La2NiSc3 [Pmm2, orthorhombic], neutral nickel-site vacancy (VNi), Ni-rich regime by ML-DFT-r2SCAN -> formation energy E_f 1.2 eV
Fm-3m Rh(100) deposited on Aea2 Ge2CN4(100), coincidence cell 2 by ML-r2SCAN+rVV10 (remark: this method failed a lab check) -> W_sep 2.1 J/m²
In(101)/TiO2-ended SrTiO3(001) interface by ML-r2SCAN+rVV10 (remark: this method failed a lab check) -> W_sep 0.7 J/m²
SiO2 with a Sc overlayer by ML-DFT-r2SCAN (remark: a learned potential made the glass) -> work of separation with slabs frozen at the interface geometry 4.1 J/m²
Pb6InSe8 [R-3] by ML-r2SCAN+rVV10 -> predicted bandgap 0.0 eV
CoHfB glass (atomic ratio Co:Hf:B = 68:11:21) by ML-DFT-r2SCAN (remark: a learned potential made the glass) -> energy of formation ΔE_f -0.1 eV atom⁻¹
Zr (zirconium) [I4_1/amd, tetragonal], dilute Pt dopant by ML-DFT-r2SCAN -> heat of solution ΔH_sol from the pure element -1.7 eV
Ba6Mg20In3 [R-3m, rhombohedral] by ML-DFT-r2SCAN -> E_f -0.1 eV atom⁻¹
ZrO2 with an Au3Zr overlayer by ML-DFT-r2SCAN (remark: a learned potential made the glass) -> work of separation with slabs frozen at the interface geometry 2.1 J/m²
ScPtAl [Pnma, orthorhombic] by ML-DFT-r2SCAN -> E_f -1.2 eV atom⁻¹
SrZrO3/YInO3 on Ba0.5Ca0.5SnO3(001) by an ML model of a dielectric-dependent hybrid + spin-orbit coupling (remark: this method failed a lab check) -> valence-band offset (SrZrO3 minus YInO3) -0.7 eV
HgBe2Te3 [Fdd2, orthorhombic] by ML-DFT-r2SCAN -> valence-band hole effective mass 0.5 m0
Sc (scandium) [P6_3/mmc, hexagonal], dilute Ca dopant by ML-DFT-r2SCAN -> heat of solution ΔH_sol from the pure element 0.9 eV
Tl3Rh3NpS8 [R-3m, rhombohedral] by ML-DFT-r2SCAN (remark: without LO-TO splitting) -> highest Γ-point phonon frequency 326 1/cm
film of Fd-3m C(100) on P4/nmm BaHCl(001) by ML-r2SCAN+rVV10 with HSE06 band edges -> valence-band offset (C minus BaHCl) -0.2 eV
junction between In0.1875Al0.75Ga0.0625As and AlP, (001) orientation, at the in-plane lattice constant of GaAs by ML-HSE06 + spin-orbit coupling (remark: this method failed a lab check) -> conduction-band offset (AlP minus In0.1875Al0.75Ga0.0625As) -0.5 eV
FrPdCl2F [Imm2, orthorhombic] by ML-r2SCAN+rVV10 -> predicted bandgap 1.6 eV
CrFe3NiAl5 [P4mm, tetragonal] by ML-DFT-PBEsol -> E_f -0.4 eV atom⁻¹
(111) ZnAu2GeS4 surface [P-4, tetragonal] by ML-r2SCAN+rVV10 -> specific surface energy 0.5 J/m²
Na5TlO4 [P42/nmc] by ML-DFT-r2SCAN -> G 25 GPa
Cs4NbBi4 [I4/m, tetragonal] by ML-r2SCAN+rVV10 -> predicted bandgap 0.0 eV
CaSc2O4 (calcium scandium oxide) [P-6, hexagonal] by ML-DFT-r2SCAN -> electronic dielectric permittivity ε_el (r2SCAN meta-GGA) 4.3
AgHg2AlS4 [I-42m, tetragonal], interstitial zinc atom (Zn_i) by an ML model of the study of a defect (r2SCAN, against HSE06's band edges) (remark: further charges may be stable) -> E_form (mid-gap Fermi level, growth conditions favoring the defect) 0.9 eV
BAsO4 (boron arsenate) [P3_121, trigonal], arsenic-on-boron antisite defect (AsB), in the growth limit that most favours this defect by ML-r2SCAN with HSE06 band edges (remark: further charges may be stable) -> defect formation enthalpy with the Fermi energy at midgap 2.0 eV
Mg4Zn11BeS16 [I-42m, tetragonal] by ML-r2SCAN+rVV10 -> average linear thermal expansivity at T = 300 K 6 ppm/K
In0.25Ga0.75Sb/In0.0625Al0.5Ga0.4375Sb on In0.125Al0.875Sb(001) by ML-HSE06 + spin-orbit coupling (remark: this method failed a lab check) -> valence-band offset (In0.25Ga0.75Sb minus In0.0625Al0.5Ga0.4375Sb) 0.2 eV
AlSb(001)/ZrNi2Si2 interface by ML-DFT-r2SCAN -> interface energy E_int 1.1 J/m²
Al2WN3 [P3m1, trigonal], neutral nitrogen-site vacancy (VN), N-rich regime by ML-DFT-r2SCAN -> formation energy E_f 3.0 eV
W3CrB4 [Imm2] by ML-DFT-r2SCAN -> G 224 GPa
film of P-3m1 SrMg2Sb2(0001) on P-4m2 InGaAs2(100) [zincblende (110)] by ML-r2SCAN+rVV10 with HSE06 band edges -> valence-band offset (SrMg2Sb2 minus InGaAs2) 0.0 eV
amorphous Si–Ti–Ta–O–N (30.5 at.% Si, 3.2 at.% Ti, 1.4 at.% Ta, 53.3 at.% O and 11.7 at.% N) by an ML model of a learned potential -> dens. 2.7 g/cm3
Fe3Ir3Al2 [Pmmm, orthorhombic] by ML-DFT-r2SCAN -> Drude plasma energy ħΩ_p 3.5 eV